Formula, Space group, System, Method, Remark, Result
YHF10B2, P2_1/m, -, ML-HSE06, -, ε∞ 1.95
SnCdCu2Te3S, Cm, "tellurium vacancy defect (Vac_{Te}), under the most favorable growth conditions for the defect", ML-r²SCAN+rVV10 with HSE06 band edges, further charges may be stable, ΔHf (EF = E_VBM + Eg/2) 1.44 eV
BiNbSb, R3m, -, ML-HSE06, -, estimated band-gap energy 0.00 eV
BeTe(110) with an Ag3Sb overlayer, -, -, ML-r²SCAN, -, areal energy density of the interface 0.61 J/m²
ZnMg2P2, P3m1, lithium incorporated on the zinc sublattice (Li_{Zn}), ML-r²SCAN with HSE06 band edges, further charges may be stable, E(0/−1) - E_VBM 0.00 eV
SrScCuSiSe4, I-4, (100) surface, ML-r²SCAN+rVV10, -, surface energy per unit area 0.47 J/m²
NbCrSn2O6, P2_1/c, -, ML-r²SCAN+U and HSE06, -, ε∞ 6.43
Fd-3m ZrMo2(111) on Pnma SrCaGe(001), -, -, ML-r²SCAN+rVV10 with HSE06 band edges, this method failed a lab check, electron Schottky barrier 0.54 eV